# Approximate values from a learned model for materials that may not exist

With an ML model of a dielectric-dependent hybrid + SOC, we obtain for LaScO3/AgTa0.25Nb0.75O3 on SrTiO3(001) (remark: this method failed a lab check) a conduction-band edge of AgTa0.25Nb0.75O3 above that of LaScO3 of -3.18 eV.
Calculations on graphite/1L PdS2 with ML-r²SCAN+rVV10 with HSE06 band edges (remark: this method failed a lab check) yield a Schottky barrier to the conduction band of 0.65 eV.
Calculations on Au(001) bonded to shcherbinaite-type V2O5(001) with ML-r²SCAN+rVV10 with HSE06 band edges yield a Schottky barrier to the conduction band of 0.55 eV.
Calculations on amorphous zinc indium gallium aluminum oxide (In/(Zn+In+Ga+Al) = 0.2, Ga/(Zn+In+Ga+Al) = 0.18, Al/(Zn+In+Ga+Al) = 0.14) with ML-r²SCAN+rVV10 (remark: a learned potential made the glass) yield a formation energy E_f of -1.94 eV/atom.